ML-r2SCAN+rVV10 with HSE06 band edges gives Pb(111) on top of Al$_2$SiO$_5$(101) (andalusite type) an electron barrier height of 2.49 eV.
ML-HSE06 on a learned potential's paths predicts that Li diffusion via vacancies in C$_6$H$_6$KLiO$_7$ [P-1, No. 2] (ion charge: 2, path: the easiest) has a barrier height for migration of 0.86 eV.
ML-r2SCAN meta-GGA gives LiYGeO4(130) [Imma] a specific surface energy of 0.93 J/m2.
ML-r2SCAN+rVV10, quasi-harmonic to first order predicts that ordered Cs$_{0.5}$Rb$_{0.5}$InS$_2$ [C2/c, No. 15] has an α$_V$/3 at 300 K (r2SCAN) of 21.0 ppm/°C.
ML-r2SCAN meta-GGA gives a dilute Cu solute in Hf [Im-3m] a heat of solution with respect to the pure elemental solute of 0.52 eV.
ML-r2SCAN+rVV10 with HSE06 band edges gives Os vacancy in GeOs2SiS4 [P1] (in the growth that favours it most) (remark: further charges may be stable) a defect formation enthalpy with the Fermi energy at midgap of 1.81 eV.
ML-HSE06 hybrid DFT gives TmMgPO [P4/nmm, No. 129] (remark: 4f levels left out) a predicted bandgap energy of 1.97 eV.
ML-r2SCAN+rVV10 with HSE06 band edges predicts that the cubic CsF(100)/tetragonal K$_2$HgO$_2$(001) interface has a valence band offset of the film with respect to the substrate of -2.57 eV.
ML-r2SCAN+rVV10 gives a stack of two Cr$_3$Te$_4$ monolayers (remark: this method failed a lab check) a work of adhesion of 0.390 J/m2.
ML-r2SCAN+rVV10 gives amorphous As18Sn23S59 (remark: a learned potential made the glass) a Young's modulus E of 21.5 GPa.
ML-r2SCAN meta-GGA gives BaCuAs$_2$ [Fmm2, No. 42] a plasma frequency ω$_p$ of 3.40 eV.
ML-r2SCAN with HSE06 band edges gives LaOs$_2$/diamond(100) (remark: this method failed a lab check) an electron barrier height of 4.03 eV.